Estimates, from a fitted model

ML-estimated band gap [eV]
SbNiVO5 | 1.89
Ga0.2In0.8N (P63mc) | 1.27
Cu0.1In1.99Se2.9 | 1.44
In6TiLu9I3O23 | 3.19
LaAl0.25Ga0.75O3 | 4.76
In0.9Ga0.1N (P63mc) | 1.12
Ag3Ga3Hf2S19Zn9 | 2.73
Ag0.6596Li0.0204Ga0.64Ge0.35Se2 | 1.96